According to an ML model of the study of adsorption in HSE06 (starting from r²SCAN+rVV10's structures), the (1 1 0) face of Cs$_{2}$ZnSnSe$_{4}$ [No. 121] has an adsorption energy of H by HSE06 of 1.15 eV. At the ML-r²SCAN with HSE06 band edges level, a sulfur vacancy defect in Ba$_{3}$SrSe$_{4}$S$_{12}$ [No. 2] (under the most favorable growth conditions for the defect) (remark: further charges may be stable) shows a formation energy with Fermi level in mid gap of 0.46 eV. According to ML-r²SCAN with HSE06's shift, melt-quenched amorphous Ga$_{14}$Ge$_{13}$S$_{62}$Se$_{11}$ (remark: a learned potential made the glass; this method failed a lab check) has a predicted Tauc gap of 2.09 eV. At the ML-r²SCAN level, K$_{6}$Si$_{2}$O$_{7}$ [No. 14] shows a shear modulus of 22.0 GPa.